Q: What does ML-DFT-r2SCAN give for Al₅Zn₇ (C2/m, #12)?
A: The plasmonic figure of merit −ε′/ε″ at 633 nm is 1.57.

Q: What does ML-DFT-r2SCAN give for In4Si7Ni12B (P6/mmm)?
A: The plasmonic figure of merit −ε′/ε″ at 633 nm is 0.09.

Q: What does ML-r2SCAN+rVV10 give for CuSr₂Zr (R3m, #160)?
A: The plasmonic figure of merit −ε′/ε″ at 633 nm is 0.47.

Task: estimate the ML-DFT-r2SCAN result for CuNi₂Y₂ (Immm, #71).
Answer: plasmonic figure of merit −ε′/ε″ at 633 nm 0.12

Task: estimate the ML-DFT-r2SCAN result for AgAlGa₂Pd₁₂ (P6/mmm, #191).
Answer: plasmonic figure of merit −ε′/ε″ at 633 nm 0.33

Task: estimate the ML-DFT-r2SCAN result for AgAu₂Ni₄ (C2/m, #12).
Answer: plasmonic figure of merit −ε′/ε″ at 633 nm 0.64

Task: estimate the ML-DFT-r2SCAN result for Al22Fe13Ir6 (Pm-3m).
Answer: plasmonic figure of merit −ε′/ε″ at 633 nm 0.06

Task: estimate the ML-DFT-r2SCAN result for AlIn₂Sc₃ (P4/mmm, #123).
Answer: plasmonic figure of merit −ε′/ε″ at 633 nm 0.01

Task: estimate the ML-r2SCAN+rVV10 result for NaSc3S4 (Pbca).
Answer: plasmonic figure of merit −ε′/ε″ at 633 nm 0.16

Task: estimate the ML-DFT-r2SCAN result for Ga₆Ir₅Ni (P2/m, #10).
Answer: plasmonic figure of merit −ε′/ε″ at 633 nm 0.10

Task: estimate the ML-DFT-r2SCAN result for Co₃FeNi₄Si₄ (Pmmm, #47).
Answer: plasmonic figure of merit −ε′/ε″ at 633 nm 0.08

Q: What does ML-DFT-r2SCAN give for CaBa3Zn8 (R3m)?
A: The plasmonic figure of merit −ε′/ε″ at 633 nm is 0.65.

Q: What does ML-DFT-r2SCAN give for Y16Ge24As32Pd7Pt (P-4m2)?
A: The plasmonic figure of merit −ε′/ε″ at 633 nm is 0.01.

Q: What does ML-DFT-r2SCAN give for Au₄InSn₃Y₂ (P-4m2, #115)?
A: The plasmonic figure of merit −ε′/ε″ at 633 nm is 0.07.

Q: What does ML-DFT-r2SCAN give for Hf₂MgRh₃Zn₄ (P4/mmm, #123)?
A: The plasmonic figure of merit −ε′/ε″ at 633 nm is 0.08.

Q: What does ML-DFT-r2SCAN give for Ca4Ga3Bi2Pd3Au4I4 (I4/mmm)?
A: The plasmonic figure of merit −ε′/ε″ at 633 nm is 0.05.

Q: What does ML-DFT-r2SCAN give for Al₂Ni₅Si (I4/mmm, #139)?
A: The plasmonic figure of merit −ε′/ε″ at 633 nm is 0.39.

Q: What does ML-DFT-r2SCAN give for Rh₃Zr (Pm-3m, #221)?
A: The plasmonic figure of merit −ε′/ε″ at 633 nm is 0.45.

Q: What does ML-DFT-r2SCAN give for HfGa7Sn6Ir3 (Pm-3m)?
A: The plasmonic figure of merit −ε′/ε″ at 633 nm is 0.09.

Task: estimate the ML-DFT-r2SCAN result for Ru₂WZn (Fm-3m, #225).
Answer: plasmonic figure of merit −ε′/ε″ at 633 nm 0.00

Task: estimate the ML-DFT-r2SCAN result for AgMg₂Ni₅ (I4/mmm, #139).
Answer: plasmonic figure of merit −ε′/ε″ at 633 nm 0.54

Task: estimate the ML-DFT-r2SCAN result for Al₉Co₄Mo₃Nb₃Ti₉ (Cm, #8).
Answer: plasmonic figure of merit −ε′/ε″ at 633 nm 0.03

Q: What does ML-DFT-r2SCAN give for Ru2Sn (I4/mmm)?
A: The plasmonic figure of merit −ε′/ε″ at 633 nm is 0.07.

Task: estimate the ML-DFT-r2SCAN result for Ca2Ir2Zn3Mg (Cm).
Answer: plasmonic figure of merit −ε′/ε″ at 633 nm 0.33

Task: estimate the ML-DFT-r2SCAN result for LaMg₂Sb₂ (P4/nmm, #129).
Answer: plasmonic figure of merit −ε′/ε″ at 633 nm 0.00

Q: What does ML-DFT-r2SCAN give for Ir₃P₂Sr (C2/m, #12)?
A: The plasmonic figure of merit −ε′/ε″ at 633 nm is 0.00.

Q: What does ML-r2SCAN+rVV10 give for B₆La₄Nb₃S (Pm, #6)?
A: The plasmonic figure of merit −ε′/ε″ at 633 nm is 0.01.

Q: What does ML-DFT-r2SCAN give for Cu₆Mg₅Y (P2/m, #10)?
A: The plasmonic figure of merit −ε′/ε″ at 633 nm is 1.24.

Task: estimate the ML-DFT-r2SCAN result for InScZr₂ (I4/mmm, #139).
Answer: plasmonic figure of merit −ε′/ε″ at 633 nm 0.16

Task: estimate the ML-DFT-r2SCAN result for Ni2Co2CuZn5 (P4/mbm).
Answer: plasmonic figure of merit −ε′/ε″ at 633 nm 0.47

Task: estimate the ML-DFT-r2SCAN result for InMo₄NpPt₅Rh₃ (P4/mmm, #123).
Answer: plasmonic figure of merit −ε′/ε″ at 633 nm 0.06

Task: estimate the ML-DFT-r2SCAN result for Hf₃₃KN₂₀Sb₂ (Cmcm, #63).
Answer: plasmonic figure of merit −ε′/ε″ at 633 nm 0.07